Neural-network predictions for possibly hypothetical materials.

Task: estimate the ML-DFT-r2SCAN result for orthorhombic magnesium dititanate (MgTi<sub>2</sub>O<sub>5</sub>) (space group No. 36).
Answer: static k value 28.7

Task: estimate the ML-r²SCAN+rVV10 result for monoclinic arsenic pentoxide (As<sub>2</sub>O<sub>5</sub>) (space group No. 15).
Answer: m<sub>h</sub> 3.6 mₑ

Task: estimate the ML-r²SCAN+U result for monoclinic Cd(VS)<sub>2</sub>(PS<sub>4</sub>)<sub>2</sub> (space group No. 14).
Answer: formation energy -0.61 eV per atom

Task: estimate the ML-DFT-r2SCAN result for the (001) surface of LaTa2N (space group P4/nmm).
Answer: workfunction 2.13 eV